# Predictions of a model fitted to DFT for materials that may not exist (not first-principles results)

[ML-r²SCAN] BaGd2FeO5 (I4/mcm): predicted direct gap Eg^dir = 1.2 eV
[ML-r²SCAN] K6U2Mo4O21 (P-1): predicted direct gap Eg^dir = 2.5 eV
[ML-r2SCAN+rVV10] ordered Cs0.5Na0.5Se (P63/mmc): predicted direct gap Eg^dir = 1.0 eV
[ML-r²SCAN] GeNa2O5Ti (P21/c): predicted direct gap Eg^dir = 3.8 eV
[ML-HSE] Hg3Ti2O5F4 (I4/mmm): predicted direct gap Eg^dir = 3.2 eV
[ML-r2SCAN+rVV10] ordered In0.25Al0.75Se (P2/m): predicted direct gap Eg^dir = 1.8 eV
[ML-r2SCAN+U] Ca2VO3 (C2/m): predicted direct gap Eg^dir = 2.7 eV
[ML-HSE] AsGeInSe (P3m1): predicted direct gap Eg^dir = 0.8 eV
[ML-HSE] CeO12P4 (Pbcn): predicted direct gap Eg^dir = 3.2 eV
[ML-r2SCAN+rVV10] FGdSe (P1): predicted direct gap Eg^dir = 2.2 eV
[ML-HSE] Mg2OSe (Pmmn): predicted direct gap Eg^dir = 3.7 eV
[ML-r2SCAN+U] AcGaNpO6 (P312): predicted direct gap Eg^dir = 2.5 eV
[ML-r²SCAN] As2Be (C2/c): predicted direct gap Eg^dir = 0.8 eV
[ML-HSE] CaNNa (P63mc): predicted direct gap Eg^dir = 2.1 eV
[ML-r2SCAN+rVV10] As2Rb3S8Sm (P212121) (remark: 4f levels left out): predicted direct gap Eg^dir = 2.1 eV
[ML-r2SCAN+U] fluorite O2Pu: predicted direct gap Eg^dir = 1.7 eV
[ML-HSE] AlCrO6P2 (P1): predicted direct gap Eg^dir = 3.3 eV
[ML-HSE] IKO6Sn (P312): predicted direct gap Eg^dir = 4.3 eV
[ML-r2SCAN+U] Cs2F7KMn2 (I4/mmm): predicted direct gap Eg^dir = 4.4 eV
[ML-HSE] MgSe5Si2 (Cmcm): predicted direct gap Eg^dir = 2.6 eV
[ML-HSE] C3H10Br3SrCl3Pb (C2): predicted direct gap Eg^dir = 4.4 eV
[ML-r2SCAN+U+rVV10] Cl4Cs2F2W (C2/m): predicted direct gap Eg^dir = 2.0 eV
[ML-GW (G0W0 from r2SCAN)] ordered Hg0.75Cd0.25S (P-43m): predicted direct gap Eg^dir = 0.8 eV
[ML-HSE] BaSr3Mg4B8O20 (C2): predicted direct gap Eg^dir = 6.5 eV
[ML-HSE] Sb10Si9 (P63/m): predicted direct gap Eg^dir = 1.1 eV
[ML-HSE] GeHgS4Zn (I-4): predicted direct gap Eg^dir = 2.6 eV
[ML-r²SCAN] BC3ClF9Rb (P213): predicted direct gap Eg^dir = 7.3 eV
[ML-r2SCAN+rVV10] Ag2CeCl8Ni (P2/m): predicted direct gap Eg^dir = 0.3 eV
[ML-HSE] Ag2AsPS4 (P3112): predicted direct gap Eg^dir = 2.8 eV
[ML-r²SCAN] F5Fr2NO (I4mm): predicted direct gap Eg^dir = 3.1 eV
[ML-r2SCAN+rVV10] Zn5TeS4 (R3m): predicted direct gap Eg^dir = 0.8 eV
[ML-HSE] CsF6PdSc (P312): predicted direct gap Eg^dir = 4.7 eV